Estimated by a model fitted to DFT

Task: estimate the estimated r2SCAN+rVV10 result for rhombohedral Ni3C(01-12) on top of tetragonal CuInS2(101) (remark: this method failed a lab check: work of separation).
Answer: interfacial work of separation 2.35 J/m^2

Task: estimate the estimated r2SCAN+rVV10 result for Pnma HfSi(001) on F-43m YPtSb(110) (remark: this method failed a lab check: work of separation).
Answer: interfacial work of separation 2.48 J/m^2